# Values estimated by a neural network (not first-principles results)

Calculations on Ba<sub>4</sub>P<sub>2</sub>O [#11] with ML-r2SCAN+rVV10 yield a hole mass of 1.07 m_e.
With ML-HSE06 + SOC, we obtain for AlAs/GaAs0.75Sb0.25 on In0.375Al0.625As(001) (remark: this method failed a lab check) an electron barrier from the first layer into the second of -0.23 eV.
With ML-r2SCAN meta-GGA, we obtain for the (301) surface of PtBi8 [I4/mmm] a surface energy of 0.28 J/m².
Calculations on MnSr<sub>2</sub>As<sub>3</sub> [#2] with ML-r2SCAN meta-GGA yield a mean linear thermal expansion at 300 K of 14.9 ppm/K.
With ML-HSE06 hybrid DFT, we obtain for SnBe<sub>2</sub>Cs<sub>4</sub>Ge<sub>2</sub>Te<sub>3</sub>S<sub>6</sub> [#25] an estimated band gap of 1.83 eV.
Calculations on amorphous Si81Sn19 oxynitride with 61% N with ML-r2SCAN+rVV10 (remark: a learned potential made the glass) yield a density of 3.59 g/cm³.
Calculations on Ga<sub>2</sub>Ni<sub>4</sub>Ge<sub>5</sub> [#160] with ML-r2SCAN meta-GGA yield an estimated band gap of 0.00 eV.
Calculations on the Pd<sub>5</sub>B<sub>2</sub> (100)/Sc<sub>2</sub>Si<sub>2</sub>O<sub>7</sub> (110) interface with ML-r2SCAN+rVV10 with HSE06 band edges (remark: this method failed a lab check) yield an electron barrier of 2.01 eV.